Calculated results with some random noise added

Formula	Symmetry	Case	Theory	Remark	Result
hexagonal WS<sub>2</sub>	P6<sub>3</sub>/mmc	hydrogen hopping between interstitial positions, bulk 2H, q = +1	approximate r2SCAN	-	migration barrier (within the (0 0 1) plane) 0.06 eV
cubic C	Fd-3m	iron hopping between interstitial positions, diamond-cubic, q = +1, unpaired electrons: 1	approximate HSE06	-	migration barrier (in all three dimensions) 1.15 eV
cubic Y<sub>2</sub>O<sub>3</sub>	Ia-3	yttrium-vacancy-assisted migration of yttrium-site zinc, bixbyite, q = -4	approximate HSE06	The guest and the vacancy have formal charges of one sign, so they may repel, and be kept together only by the definition	migration barrier (in all three dimensions) 2.44 eV
Ga2O3	C2/m	La migration by the interstitial mechanism, β-phase, charge +3	approximate r2SCAN	r2SCAN's barrier changed by +0.32 eV from the smaller supercell to the larger, so it may not be converged in the cell's size; In r2SCAN a form with the displaced host atom further from the guest, or the host further rearranged, lies up to 0.8 eV below the lowest compact form; The r2SCAN search in 90 sites also met a path whose top is at only about 1.1 eV	migration barrier (along [0 1 0]) 1.48 eV
cubic BAs	F-43m	antimony hopping between interstitial positions, zinc-blende, q = +1	approximate HSE06	-	migration barrier (in all three dimensions) 2.65 eV
tetragonal TiO<sub>2</sub>	P4<sub>2</sub>/mnm	cobalt hopping between interstitial positions, rutile, q = +3	approximate r2SCAN	1 of the search's elastic bands or relaxations gave no result, which could hide a lower path; The test that the top is a first-order saddle didn't settle; At the highest saddle the closed shell isn't the lowest electronic state; If the spin changes on the way, to 2 unpaired electrons, the barrier in r2SCAN could be as low as 1.09 eV; If the spin changes on the way, to 2 unpaired electrons, the barrier in HSE06 could be as low as 0.88 eV; If the spin changes on the way, to 4 unpaired electrons, the barrier in r2SCAN in the smaller cell could be as low as 1.37 eV	migration barrier (along [0 0 1]) 2.26 eV
trigonal GeO<sub>2</sub>	P3<sub>1</sub>21	titanium hopping between interstitial positions, α-quartz, q = +4	approximate r2SCAN	-	migration barrier (along [0 0 1]) 1.11 eV
Co	P63/mmc	C migration by the interstitial mechanism, hcp	approximate r2SCAN	-	migration barrier (within the (0 0 1) plane) 1.34 eV
cubic CaF<sub>2</sub>	Fm-3m	sulfur hopping between interstitial positions, fluorite-type, q = +2	approximate r2SCAN	-	migration barrier (in all three dimensions) 0.95 eV
SiGe	F-43m	Li migration by the interstitial mechanism, ordered zinc-blende, charge +1	approximate HSE06	-	migration barrier (in all three dimensions) 0.57 eV
SiC	P63mc	Ta migration by the interstitial mechanism, 4H, charge 0, unpaired electrons: 1	approximate r2SCAN	-	migration barrier (within the (0 0 1) plane) 1.28 eV
monoclinic ZrO<sub>2</sub>	P2<sub>1</sub>/c	fluorine hopping between interstitial positions, monoclinic, q = +1	approximate r2SCAN	The r2SCAN search in 96 sites also met a path whose top is at only about 1.8 eV; The lowest form's or the saddle's largest moves, in the smaller cell and then in HSE06, add up to over 0.8 Å, so HSE06's value is less sure; At the highest saddle the closed shell isn't the lowest electronic state; If the spin changes on the way, to 2 unpaired electrons, the barrier in r2SCAN could be as low as 1.91 eV	migration barrier (within the (1 0 0) plane) 2.3 eV